Estimates from a network trained on simulations for known or invented materials (not calculations)

amorphous Al2O3-TiO2 (27.6 mol% TiO2, balance Al2O3) by ML-DFT (r2SCAN) (remark: a learned potential made the glass) → static dielectric constant 11